Output of a DFT surrogate for materials that may not exist (not calculations)

crystal	symmetry	system	functional	ionization energy [eV]
CaLa2MgP2S2	P-1	(011) facet, from the bulk band edges	ML-HSE	4.50